Within ML-r²SCAN+rVV10, Ga3Mg7Sb3S7 (Pmm2) (T/K = 300) is found to have a κL (isotopically pure) of 8.0 W/m-K.